Surrogate-model predictions

* bixbyite indium sesquioxide (Ia-3), complex formed by an indium vacancy and a copper dopant on an indium site (V_In–Cu_In): surrogate hybrid DFT (HSE06) (remark: shallow levels aren't counted) (0/−) thermodynamic transition level below the conduction band edge 1.09 eV
* α-aluminium oxide (R-3c), complex formed by the copper interstitial and the copper interstitial (Cu_i–Cu_i): surrogate hybrid DFT (HSE06) (remark: shallow levels aren't counted) (2+/0) thermodynamic transition level below the conduction band edge 1.73 eV
* 4H-silicon carbide, complex formed by the lithium interstitial and a germanium dopant on a silicon site (Li_i–Ge_Si): surrogate hybrid DFT (HSE06) (remark: shallow levels aren't counted) (+/−) thermodynamic transition level below the conduction band edge 0.01 eV
* monoclinic gallia, complex formed by the gallium self-interstitial and a fluorine dopant on an oxygen site (Ga_i–F_O): surrogate hybrid DFT (HSE06) (remark: shallow levels aren't counted) (2+/0) thermodynamic transition level below the conduction band edge 0.21 eV
* diamond (carbon), complex formed by a silicon substitutional and a boron substitutional (Si_C–B_C): ML-predicted hybrid DFT (HSE06) (remark: shallow levels aren't counted) (+/0) thermodynamic transition level below the conduction band edge 5.01 eV
* α-quartz SiO2 (P3221), Lu on Si's site next to interstitial H: ML-estimated hybrid DFT (HSE06) (remark: shallow levels aren't counted) (+/0) thermodynamic transition level below the conduction band edge 6.84 eV
* o-hafnium dioxide (Pca21), complex formed by a selenium dopant on an oxygen site and a nitrogen dopant on an oxygen site (Se_O–N_O): ML-estimated hybrid DFT (HSE06) (remark: shallow levels aren't counted) (3+/+) thermodynamic transition level below the conduction band edge 4.25 eV
* monoclinic zirconium oxide (P21/c), complex formed by a scandium dopant on a zirconium site and an arsenic dopant on an oxygen site (Sc_Zr–As_O): ML-estimated hybrid DFT (HSE06) (remark: shallow levels aren't counted) (4+/2+) thermodynamic transition level below the conduction band edge 3.15 eV